Estimates, from a fitted model

# ML-estimated bulk modulus [gigapascals]; ML-estimated mean atomic volume [Å³]; ML-estimated thermal conductivity [W m⁻¹ K⁻¹]; ML-estimated shear modulus [GPa]
Ba3MoNb0.98V0.02O8.5 is 68 15.37 1.11 37.6
I2Pt is 22 32.3 2.54 10.3
Ba4As3 is 35 35.0 0.78 18.0
B4Rh is 240 8.08 30.7 147
NbPO4 is 60 12.68 3.63 44.3
Ti3Mg5.19Te1.81 is 57 21.3 2.38 33.7
La3N2 is 78 22.1 11.8 34.2
Tb2Pt2O7 is 210 12.06 5.5 89
Ga0.3In1.7Se3 is 34 27.8 1.02 15.6
Nd(FeAs)2 is 80 17.18 4.27 45.0
MgZr2O5 is 160 12.48 6.1 77
V0.85Pd0.15 is 180 13.89 18.9 70
Pd0.07Rh0.93 is 260 13.85 104 134
Ba2P6O11 is 37 15.50 2.68 19.0
AgCaZn2F7 is 74 13.11 1.38 25.8
NbP0.8N0.2 is 210 14.82 18.8 124